Calculated results with some random noise added

| formula | space group | case | method | remark | result |
|---|---|---|---|---|---|
| 4H-SiC | - | O interstitial defect neighboring a H interstitial defect | approximate hybrid DFT (HSE06) | - | complex binding energy for H_i^• + O_i^× → (H_i–O_i)^• (energy cost of separating the pair) 1.63 eV |
| monoclinic HfO2 | P21/c | vacant O site | approximate hybrid DFT (HSE06) | - | (+/0) donor level above the valence band 3.88 eV |
| α-Al2O3 | - | Zn replacing Al neighboring Zn replacing Al | approximate hybrid DFT (HSE06) | - | (0/-) acceptor level above the valence band 0.96 eV |
| β-Ga2O3 | C2/m | Li on Ga's site next to S on O's site | approximate hybrid DFT (HSE06) | - | complex binding energy for Li_Ga′′ + S_O^•• → (Li_Ga–S_O)^× (energy cost of separating the pair) 2.2 eV |
| ordered Hf0.5Zr0.5O2 | Pc | F replacing O neighboring C replacing O, ordered alloy | approximate hybrid DFT (HSE06) | - | complex binding energy for C_O′′ + F_O^× → (C_O–F_O)′′ (energy cost of separating the pair) 0.2 eV |
| alpha-quartz SiO2 | P3221 | Sn on Si's site next to interstitial O | approximate hybrid DFT (HSE06) | - | complex binding energy for neutral pair from neutral constituents (energy cost of separating the pair) -0.23 eV |
| GaAs | - | vacant As site neighboring S replacing As | approximate hybrid DFT (HSE06) | the host may rearrange around S_As–v_As(0); S_As–v_As can rearrange into a lower defect | (2+/0) transition level above the valence band 0.4 eV |
| Si | - | C interstitial defect neighboring a substitutional P dopant | approximate hybrid DFT (HSE06) | - | complex binding energy for neutral pair from neutral constituents (energy cost of separating the pair) 1.17 eV |
| monoclinic ZrO2 | P21/c | Cl on O's site next to Ge on Zr's site | approximate hybrid DFT (HSE06) | - | (+/-) transition level above the valence band 3.96 eV |
| GaN | - | F interstitial defect neighboring Ge replacing Ga | approximate hybrid DFT (HSE06) | F_i can rearrange into a lower defect | complex binding energy for Ge_Ga^• + F_i^• → (Ge_Ga–F_i)^•• (energy cost of separating the pair) -0.39 eV |